# Predictions of a model fitted to DFT for possibly hypothetical materials (not calculations)

compound	symmetry	case	functional	remark	acceptor ionization energy (0/-) [eV]
CsSbH2Cl8	P-1	Sr on Cs's site	ML-hybrid DFT (HSE06)	further charges may be stable	2.80
Ba4O9Ta2	P6_3/m	tungsten substitutional on tantalum	ML-DD-RSH-CAM	further charges may be stable	5.79